Provenance: each value below was estimated by a machine-learned model emulating the named method, and none was calculated or measured. Some random noise has been added.

In the case of a H–Bi defect pair (H_O–Bi_O) in zircon-type ZrSiO4, the pair binding energy (energy cost of separating the pair) for neutral pair from neutral constituents from estimated HSE06 hybrid DFT is about -0.4 eV.
Turning to Ti at an interstitial site at the interface of a-Al0.7Ca0.3O1.35 on SiGe3(001) (remark: an idealized interface; a learned potential made the glass), the estimated r2SCAN meta-GGA interface segregation energy (referenced to the dopant inside the semiconductor, negative if the best interface site attracts it) amounts to -4.84 eV.
Note that the estimated HSE06 hybrid DFT binding energy (positive if they attract) (between neutral defects) for an Al interstitial defect complexed with a substitutional Ca dopant in silicon-I is 3.1 eV.
The segregation energy per atom (most stable interface position minus a position inside the semiconductor) that estimated r2SCAN meta-GGA assigns to the Nb interstitial at the Ca/Si(111) interface (remark: an idealized interface) is -1.25 eV.
The value we adopt for the estimated r2SCAN+rVV10 relaxed interfacial work of separation of Mg(0001) bonded to V-terminated V3Si(001) with 1.8e14 Mn atoms per square centimetre in between (remark: this method has passed no lab check, and failed one on pairs that react) is about 2.05 J/m^2.
Estimated HSE06 hybrid DFT predicts the E_bind for neutral pair from neutral constituents (positive = bound) for a complex of P incorporated on the Si sublattice and Mn incorporated on the Si sublattice in 4H-silicon carbide to be 3.09 eV.
For a system consisting of lanthanum replacing aluminum neighboring the titanium interstitial in corundum (aluminum oxide), the estimated HSE06 hybrid DFT complex binding energy for neutral pair from neutral constituents (positive means attraction) is about 0.82 eV.
